{"formula": "Ag4 Ca1 Pd1 Sr1", "sg": "I-4m2", "xc": "ML-r2SCAN meta-GGA", "C11 [GPa]": 85}
{"formula": "Ti(0001) on TaN-ended Ta2N(10−11) (ε-Fe2N structure)", "xc": "ML-r2SCAN+rVV10", "remark": "this method failed a lab check", "effective work of adhesion min(W_sep, 2γ_metal) [J/m2]": 4.47}